Surrogate-model predictions

formula; space group; case; theory; remark; result
quartz-type GeO2; -; Mo interstitial in charge state +2; surrogate HSE06; -; migration enthalpy 1.14 eV
bulk hexagonal BN; -; complex of a single Cu atom replacing B and Al at a site normally held by B at nearest-neighbour separation; ML-predicted HSE06; -; binding energy when E_F lies at mid-gap 0.41 eV
wurtzite ZnO; -; 1NN complex of one As atom in place of a host O atom with substitutional Si on the O site; ML-estimated HSE06; -; binding energy (positive if they attract) (As_O(0) + Si_O(+2) → As_O–Si_O(+2)) 2.11 eV
4H-SiC; -; Al substituting for C next to the Cl_C substitutional defect; estimated HSE06; -; equilibrium binding energy at the valence band's top -0.71 eV
HfO₂ (hafnium oxide); Pca2₁, #29; pair made of a F atom occupying an O lattice site and the vanadium interstitial; ML-predicted HSE06; shallow levels aren't counted; charge-state transition level (+4/+3) referenced to the VBM 2.44 eV
bixbyite In2O3; -; C atom occupying an O site next to Ta in place of one In atom; ML-predicted HSE06; shallow levels aren't counted; E_C − ε(+1/0) 0.24 eV
zinc-blende CdTe; -; interstitial Hf atom in charge state 0; ML-predicted HSE06; -; rate-limiting migration barrier 1.13 eV
alpha-GaN; -; substitutional K on the Ga site immediately neighbouring a single P atom replacing N; ML-estimated HSE06; -; binding energy of the +4 complex 2.41 eV
cuprite Cu2O; -; Cl on O's site next to Y on Cu's site; surrogate HSE06; -; binding energy evaluated at the valence band's top -1.26 eV
rock-salt MgO; -; C_int^-2; estimated r2SCAN; -; long-range migration barrier 1.88 eV
crystalline InGaZnO4, with Ga and Zn ordered in rows; -; interstitial O next to interstitial Zn; ML-HSE06; -; binding energy of the complex formed via O_i(0) + Zn_i(+2) → O_i–Zn_i(+2) 0.28 eV
monoclinic ZrO2; -; complex of Li substituting for Zr and Si in place of one O atom; ML-HSE06; shallow levels aren't counted; -3/-4 charge-state transition energy above the VBM 4.2 eV
silicon; -; Mg on Si's site next to Se on Si's site; ML-predicted HSE06; -; binding energy of the neutral pair 3.08 eV
TiO2; P42/mnm; vacancy-mediated Mo diffusion, rutile, on Ti's site, paired with a vacancy of Ti, charge -2; estimated HSE06; -; diffusion barrier 2.32 eV
beta-Si3N4; P63/m; H_i-Mn_i pair; surrogate HSE06; shallow levels aren't counted; 0/-1 charge-state transition energy above the VBM 4.37 eV
zircon, ZrSiO4; -; nearest-neighbour pair of B on the Si sublattice and the Ti-on-Zr substitution; ML-estimated HSE06; shallow levels aren't counted; transition level above valence band (+1/0) 0.52 eV